Predictions of a model fitted to DFT for possibly hypothetical materials.

Q: What does an ML model of the study of adsorption in HSE06 (starting from r2SCAN's structures) give for the hexagonal Mn2AuC(10-10) surface (space group P6_3/mmc, no. 194)?
A: The HSE06 adsorption energy of H is -0.32 eV.

Task: estimate the ML-r²SCAN result for the orthorhombic ErInO3(121) surface (space group Pnma, no. 62).
Answer: ΔE_H* (r2SCAN) -0.65 eV